ordered In0.8Al0.2As (No. 119); ML-r²SCAN+rVV10; atomic volume: 27.0 Å3/atom
AgBSnO2 (P-1); ML-r²SCAN+rVV10; atomic volume: 15.1 Å3/atom
Co2Ca (No. 227); ML-DFT-PBEsol; atomic volume: 14.9 Å3/atom
lanarkite-type MoPb2O5; ML-r²SCAN+U; atomic volume: 17.5 Å3/atom